Every entry in this file is a machine-learned estimate of what the listed functional would return, not a calculated or measured result. Some random noise has been added.

Using estimated HSE, we find that the pair binding energy (isolated defects minus complex) for neutral pair from neutral constituents for the complex formed by a Nb interstitial defect and a Mn-for-In substitution in ZB InP is 2.03 eV.
The short answer is that the estimated HSE binding energy (positive if they attract) (between neutral defects) for an interstitial cobalt atom next to an interstitial platinum atom in MgO (Fm-3m) is 2.8 eV.
Property: E_bind (neutral pair from neutral constituents, isolated defects minus complex); system: a Mo–Pt defect pair (Mo_Ga–Pt_In) in CuAu-type InGaAs2 (an ordered alloy); estimated HSE value: 0.29 eV.
The E_bind (neutral defects, isolated defects minus complex) for C on O's site next to interstitial Mo in hexagonal La2O3 (P-3m1), according to estimated HSE, is 5.57 eV.
The estimated HSE binding energy for neutral defects (isolated defects minus complex) for Ca on Zn's site next to Se on S's site in zinc-blende ZnS (F-43m) is 0.1 eV.
The E_bind for neutral pair from neutral constituents (energy released on pairing) that estimated HSE assigns to Cd-site Si adjacent to Te-site P (Si_Cd–P_Te) in zinc-blende CdTe is about 2.1 eV.
